Estimates, from a fitted model

ML-estimated hardness [GPa]:
Li2TlAsO4, 2.45
P6/mmm Hf0.51Nb0.49B2, 19.0
Co0.4Cr1.6FeGe, 6.0
Te2PbBi2Se2, 0.66
Y2.98Nd0.02Ga5O12, 14.8
La3KO5, 5.3
Ta0.23Nb0.77C, 16.6
ErB4Mo, 23.0
NbHo2GdO7, 8.6
Nb0.69Fe0.31C, 17.6
V2Rh, 4.81
Ga2SiO4F2, 10.7
B6Pd, 24.2
InCu3Te2, 1.80
Ta17Ge31, 8.8
CuNiMg4La2 (Amm2, No. 38), 2.79